{"compound": "InxAl1−xAs (x = 0.8125)/AlAs1−xSbx (x = 0.3125) heterojunction, strained to In0.375Al0.625As (001)", "method": "ML-HSE06 + SOC", "remark": "this method failed a lab check", "conduction band step from In0.8125Al0.1875As to AlAs0.6875Sb0.3125 [eV]": 0.68}
{"compound": "Na2Co5Y (201)", "space_group": "Pbam, #55", "method": "ML-r2SCAN", "electron work function [eV]": 2.93}
{"compound": "La2(CN2)3 (113)", "space_group": "C2/m, #12", "system": "from the bulk band edges", "method": "ML-r2SCAN", "valence band maximum below the vacuum level [eV]": 5.45}
{"compound": "amorphous Si75Ta25 oxynitride with 5% N", "method": "ML-HSE06", "remark": "a learned potential made the glass", "predicted electronic band gap taking tail states into account [eV]": 4.34}
{"compound": "Sc6Si", "space_group": "P63/mmc, #194", "method": "ML-r2SCAN", "resistivity ρ at 300 K [micro-ohm cm]": 127}
{"compound": "CaPuN2", "space_group": "R-3m, #166", "method": "ML-r2SCAN", "electron effective mass m* [m_e]": 2.68}
{"compound": "nickel (111) in contact with tin dioxide (101)", "method": "ML-r2SCAN+rVV10 with HSE06 band edges", "Schottky barrier height for electrons [eV]": 0.05}
{"compound": "ScGa2/gallium antimonide (100) contact", "method": "ML-r2SCAN with HSE06 band edges", "remark": "this method failed a lab check", "Schottky barrier height for electrons [eV]": 0.26}
{"compound": "K5Ti10Bi5S12O18", "space_group": "P-1", "method": "ML-r2SCAN+U", "high-frequency dielectric constant ε_∞": 6.02}
{"compound": "aluminum arsenide/Al0.3125Ga0.6875P0.625Sb0.375 heterojunction, strained to GaAs (110)", "method": "ML-HSE06 + SOC", "remark": "this method failed a lab check", "conduction band step from AlAs to Al0.3125Ga0.6875P0.625Sb0.375 [eV]": 0.14}
{"compound": "Ti3SnPb4Se8O5", "space_group": "P21/m, #11", "method": "ML-r2SCAN+rVV10", "shear modulus [GPa]": 21.0}
{"compound": "KBrO4 (001)", "space_group": "Pnma, #62", "system": "from the bulk band edges", "method": "ML-r2SCAN", "valence band maximum below the vacuum level [eV]": 8.28}
{"compound": "In0.4375Al0.5625As/Hg0.3125Zn0.0625Cd0.625S on InP(110)", "method": "ML-HSE06 + SOC", "remark": "this method failed a lab check", "valence band step from Hg0.3125Zn0.0625Cd0.625S to In0.4375Al0.5625As [eV]": 0.84}
{"compound": "Co2AgGa2", "space_group": "C2/m, #12", "method": "ML-r2SCAN", "ΔH_f [eV atom⁻¹]": -0.01}
{"compound": "Nb2TeSe3I4", "space_group": "Cm, #8", "method": "ML-r2SCAN+rVV10", "ΔH_f [eV atom⁻¹]": -0.63}
{"compound": "amorphous HfO2-Ga2O3-SrO-Sc2O3 (molar ratio 49.1:19.5:25.2:6.3)", "method": "ML-r2SCAN+rVV10", "remark": "a learned potential made the glass", "dens. [g/cc]": 6.57}
{"compound": "Nb4CuSi", "space_group": "P4/mcc", "system": "(211) surface", "method": "ML-r2SCAN", "surface energy σ [J/m2]": 2.44}
{"compound": "ML phosphorene supported on tin (100)", "method": "ML-r2SCAN+rVV10 with HSE06 band edges", "remark": "this method failed a lab check", "Schottky barrier height for electrons [eV]": 0.45}
{"compound": "gold (001) in contact with strontium oxide (110)", "method": "ML-r2SCAN+rVV10 with HSE06 band edges", "Schottky barrier height for electrons [eV]": 2.43}
{"compound": "amorphous C42B34N24 (density 3.153 g/cm³)", "method": "ML-r2SCAN+rVV10", "remark": "a learned potential made the glass", "formation energy per atom (E_form) [eV atom⁻¹]": 0.01}
{"compound": "Ba2Pd2Ge3", "space_group": "Cmcm, #63", "method": "ML-r2SCAN", "ΔH_f [eV atom⁻¹]": -0.66}
{"compound": "iron (110) in contact with dititanium nitride (111)", "method": "ML-r2SCAN+rVV10", "remark": "this method failed a lab check", "W_sep [J/m2]": 3.54}
{"compound": "Sc3Tc9GeC4", "space_group": "R3", "system": "(01-18) surface", "method": "ML-r2SCAN+rVV10", "surface energy σ [J/m2]": 2.54}
{"compound": "TaCoRhPd (100)", "space_group": "Pmmm, #47", "method": "ML-RPBE", "RPBE-calculated hydrogen adsorption energy ΔE_H* [eV]": -0.56}
{"compound": "CaMnZnP2", "space_group": "P21/c", "system": "P vacancy", "method": "ML-r2SCAN with HSE06 band edges", "remark": "further charges may be stable", "(0/-1) acceptor level above the valence band [eV]": 1.19}
{"compound": "Pd3Pb/H-terminated diamond (100) contact", "method": "ML-r2SCAN with HSE06 band edges", "remark": "this method failed a lab check", "Schottky barrier height for electrons [eV]": 4.85}
{"compound": "Pd", "space_group": "Fm-3m, #225", "system": "V at infinite dilution", "method": "ML-r2SCAN", "E_sol relative to the pure solute element [eV]": -1.54}
{"compound": "SrCu(SeO3)2 (100)", "space_group": "C2/c, #15", "system": "from the bulk band edges", "method": "ML-r2SCAN", "valence band maximum below the vacuum level [eV]": 6.11}
{"compound": "Be3WN4", "space_group": "Pmn21, #31", "system": "aluminum-on-beryllium substitution (Al(Be))", "method": "an ML model of the study of a defect (r2SCAN, against HSE06's band edges, with one trapped carrier's self-interaction removed)", "remark": "further charges may be stable", "ΔH_f of the defect at E_F = E_VBM + E_g/2 in its most favorable growth limit [eV]": 0.12}
{"compound": "Hf2Zr4GaPt", "space_group": "R-3m", "system": "(10-17) surface", "method": "ML-r2SCAN", "electron work function [eV]": 3.69}
{"compound": "amorphous Co66B23Zn11", "method": "ML-r2SCAN", "remark": "a learned potential made the glass; the modulus is about 15% above a fully relaxed glass's", "elastic modulus [GPa]": 169}
{"compound": "In2WN4", "space_group": "I-4, #82", "system": "magnesium-on-tungsten substitution (Mg(W))", "method": "ML-r2SCAN with HSE06 band edges", "remark": "further charges may be stable", "(0/-1) acceptor level above the valence band [eV]": 1.20}